tetragonal N4RuGa5 [No. 123]
functional: ML-DFT-r2SCAN
resistivity times mean free path along worst axis: 99 ×10⁻¹⁶ Ω m²

tetragonal Sc4AlGa3GeRu5 [No. 88]
functional: ML-DFT-r2SCAN
resistivity times mean free path along worst axis: 58 ×10⁻¹⁶ Ω m²

tetragonal FeSnAs (iron tin arsenide) [No. 129]
functional: ML-r2SCAN+rVV10
resistivity times mean free path along worst axis: 31 ×10⁻¹⁶ Ω m²

tetragonal La-Pd-Al compound LaPdAl6 [No. 123]
functional: ML-DFT-r2SCAN
resistivity times mean free path along worst axis: 28 ×10⁻¹⁶ Ω m²

tetragonal Fe-Ni-Zn compound FeNi12Zn3 [No. 123]
functional: ML-DFT-r2SCAN
resistivity times mean free path along worst axis: 15 ×10⁻¹⁶ Ω m²

rhombohedral Ba-Sn-Pt-Ga compound BaSnPt2Ga4 [No. 166]
functional: ML-DFT-r2SCAN
resistivity times mean free path along worst axis: 49 ×10⁻¹⁶ Ω m²

trigonal Hf-Sn-Mg compound Hf5Sn3Mg [No. 147]
functional: ML-DFT-r2SCAN
resistivity times mean free path along worst axis: 36 ×10⁻¹⁶ Ω m²

orthorhombic BaSc6S4 (barium scandium sulfide) [No. 63]
functional: ML-DFT-r2SCAN
resistivity times mean free path along worst axis: 43 ×10⁻¹⁶ Ω m²

orthorhombic La3Al2Ge4IrRu [No. 44]
functional: ML-DFT-r2SCAN
resistivity times mean free path along worst axis: 36 ×10⁻¹⁶ Ω m²

Li14Ca7ScSn10Ru4 [R3m]
functional: ML-DFT-r2SCAN
resistivity times mean free path along worst axis: 59 ×10⁻¹⁶ Ω m²

rhombohedral La4BaN4 (lanthanum barium nitride) [No. 166]
functional: ML-r2SCAN+rVV10
resistivity times mean free path along worst axis: 50 ×10⁻¹⁶ Ω m²

tetragonal Au-Mg-Ag-Zn compound Au2MgAg4Zn3 [No. 115]
functional: ML-DFT-r2SCAN
resistivity times mean free path along worst axis: 11 ×10⁻¹⁶ Ω m²

K3SrSn4 [P4/mmm]
functional: ML-DFT-r2SCAN
resistivity times mean free path along worst axis: 160 ×10⁻¹⁶ Ω m²

monoclinic Se6Ge2Sb3Te [No. 12]
functional: ML-r2SCAN+rVV10
resistivity times mean free path along worst axis: 52 ×10⁻¹⁶ Ω m²

tetragonal Sc-Rh-Ga compound Sc3RhGa2 [No. 123]
functional: ML-DFT-r2SCAN
resistivity times mean free path along worst axis: 20 ×10⁻¹⁶ Ω m²

LaZrCuSn2 [I-4m2]
functional: ML-DFT-r2SCAN
resistivity times mean free path along worst axis: 49 ×10⁻¹⁶ Ω m²

rhombohedral ScCuSiAs3 [No. 148]
functional: ML-DFT-r2SCAN
resistivity times mean free path along worst axis: 44 ×10⁻¹⁶ Ω m²

NiPdBi6 [P4/m]
functional: ML-r2SCAN+rVV10
resistivity times mean free path along worst axis: 17 ×10⁻¹⁶ Ω m²

rhombohedral Pt-Zn compound Pt2Zn5 [No. 166]
functional: ML-DFT-r2SCAN
resistivity times mean free path along worst axis: 14 ×10⁻¹⁶ Ω m²

MgRhZn4 [P6/mmm]
functional: ML-DFT-r2SCAN
resistivity times mean free path along worst axis: 15 ×10⁻¹⁶ Ω m²

orthorhombic FInNi4 [No. 63]
functional: ML-DFT-r2SCAN
resistivity times mean free path along worst axis: 32 ×10⁻¹⁶ Ω m²

orthorhombic Ba2Mg12Co3Sn4Au [No. 38]
functional: ML-DFT-r2SCAN
resistivity times mean free path along worst axis: 104 ×10⁻¹⁶ Ω m²

monoclinic Ni2B9Zn [No. 12]
functional: ML-DFT-r2SCAN
resistivity times mean free path along worst axis: 40 ×10⁻¹⁶ Ω m²

tetragonal Nb-Ga-Al compound Nb2Ga3Al3 [No. 115]
functional: ML-DFT-r2SCAN
resistivity times mean free path along worst axis: 94 ×10⁻¹⁶ Ω m²